Surrogate-model predictions

surrogate r²SCAN+rVV10 run on P63/mmc Nb2GaC(0001) on Fm-3m AgBr(110) (remark: this method failed a lab check: work of separation) finished: W_sep = 2.2 J/m2
surrogate r²SCAN+rVV10 run on R-3m Ti8C5(0001) on Fm-3m LaSe(100) finished: W_sep = 2 J/m2
surrogate r²SCAN+rVV10 run on cobalt monogermanide (001)/lithium nitride (10-10) (remark: this method failed a lab check: work of separation) finished: W_sep = 2 J/m2
surrogate r²SCAN+rVV10 run on nickel antimonide (0001)/tantalum arsenide (103) finished: W_sep = 2.9 J/m2